formula  space group  functional  result
(110) PdSn2 surface  Cmce  ML-DFT (r2SCAN)  tensile surface stress averaged over directions 1.0 N/m
Ag3ThO8  R-3m  ML-r²SCAN+rVV10  estimated band gap with spin-orbit coupling 0.1 eV